Machine-learning estimates, not calculations

compound & symmetry & case & method & remark & result \\
\hline
wurtzite ZnO & - & nearest-neighbor pair of a fluorine atom at an interstitial site and substitutional tin on the zinc sublattice & ML-predicted HSE06 & - & energy lowering upon pairing, Sn_Zn(+2) + F_i(-1) → Sn_Zn–F_i(+1) 1.2 eV \\
alpha-quartz SiO2 & P3221 & vacancy of O next to interstitial K & surrogate HSE06 & - & fixed-charge binding energy (q = +3) -1.18 eV \\
CaF2 & Fm-3m & In on the Ca sublattice and Al occupying one Ca site on neighbouring sites & ML-HSE06 & - & binding energy (positive if they attract) (Al_Ca(+1) + In_Ca(+1) → Al_Ca–In_Ca(+2)) -0.1 eV \\
quartz-type GeO2 & - & nearest-neighbour pair of the Fe-on-Ge substitution and Hf on the Ge sublattice & surrogate HSE06 & - & binding energy (positive if they attract) (between neutral defects) 0.3 eV \\
monoclinic HfO2 & - & Br substituting for O next to Nb in place of one Hf atom & ML-estimated HSE06 & shallow levels aren't counted & transition level for -1/-2 relative to the VBM 5.34 eV \\
wurtzite AlN & - & Mg substituting for Al and an extra Mn atom between lattice sites side by side & surrogate HSE06 & shallow levels aren't counted & transition level for 0/-1 relative to the VBM 3.89 eV \\
diamond cubic Si & - & complex of Pt in place of one Si atom and an extra, interstitial Fe atom & ML-predicted HSE06 & shallow levels aren't counted & E(+1/0) − E_VBM 0.46 eV \\
monoclinic ZrO2 & - & complex of Cd in place of one Zr atom and Ge substituting for Zr & surrogate HSE06 & shallow levels aren't counted & (+1/0) level measured from the valence band maximum 0.56 eV \\